1. AsNbO8Pr2 in I-4m2, No. 119: ML-HSE reflectance below the gap 0.088
2. Sr2Ag(PO4)2 in C2/m: ML-HSE reflectance below the gap 0.074
3. Cd3Cl15NaZn5 in Pna21, No. 33: ML-HSE reflectance below the gap 0.074
4. Cu2O3V in P21, No. 4: ML-HSE reflectance below the gap 0.198
5. C16H12N2O2 in P-1, No. 2: ML-r²SCAN reflectance below the gap 0.084
6. F18MoO2TaTcW in C2, No. 5: ML-HSE reflectance below the gap 0.0502
7. Ba3Sr2CaCd3P6 in P-1: ML-r2SCAN and r2SCAN+rVV10 reflectance below the gap 0.241
8. In(BrO3)3 in P63: ML-HSE reflectance below the gap 0.069
9. Nd4O12Zr3 in P1, No. 1: ML-r2SCAN and HSE06 reflectance below the gap 0.117
10. Cd(ClO3)2 in P21: ML-r2SCAN and r2SCAN+rVV10 reflectance below the gap 0.0588
11. CoMn3O7 in R-3, No. 148: ML-r2SCAN+U and HSE06 reflectance below the gap 0.190
12. GdRbSe2 in R-3m, No. 166: ML-r2SCAN and r2SCAN+rVV10 reflectance below the gap 0.148
13. Ba3S2Se in P-3m1, No. 164: ML-r2SCAN and r2SCAN+rVV10 reflectance below the gap 0.130
14. Ba2Ta2ZnNi3O14 in P-1: ML-r²SCAN reflectance below the gap 0.189
15. P3RuS9 in C2, No. 5: ML-HSE reflectance below the gap 0.197
16. BeMg2Se5Zn2 in Imm2, No. 44: ML-r2SCAN and r2SCAN+rVV10 reflectance below the gap 0.156
17. BaF6MgZn in P312, No. 149: ML-r²SCAN reflectance below the gap 0.0335
18. Gd3O24Y13 in C2, No. 5: ML-HSE reflectance below the gap 0.095
19. K3LiCr2O8 in P-1: ML-HSE reflectance below the gap 0.0594
20. bertrandite (Be4H2O9Si2): ML-HSE reflectance below the gap 0.0509
21. CsRbTe in P4/nmm, No. 129: ML-HSE reflectance below the gap 0.094
22. CuFLaO7Ta2 in P4/mmm, No. 123: ML-HSE reflectance below the gap 0.115
23. BaCdP2O7 in P-1: ML-HSE reflectance below the gap 0.0644
24. V3IrI7 in P21/c: ML-r2SCAN+U and PBEsol+U reflectance below the gap 0.204
25. CaS3Sr2 in P-3m1, No. 164: ML-HSE reflectance below the gap 0.122
26. Ca2OSe in P4cc, No. 103: ML-r²SCAN reflectance below the gap 0.130
27. MgO4Te in P2/c, No. 13: ML-r²SCAN reflectance below the gap 0.097
28. thallium tetrachlorozincate in Pnma, No. 62: ML-r2SCAN and r2SCAN+rVV10 reflectance below the gap 0.099
29. CdGe3Mn2O12Pt in Cmmm, No. 65: ML-r²SCAN reflectance below the gap 0.157
30. Bi8O28PTa3Y4 in P2/m, No. 10: ML-HSE reflectance below the gap 0.143
31. GeNiSe3 in C2/m, No. 12: ML-r2SCAN and r2SCAN+rVV10 reflectance below the gap 0.258
32. CdClNbO3 in Pnma, No. 62: ML-HSE reflectance below the gap 0.100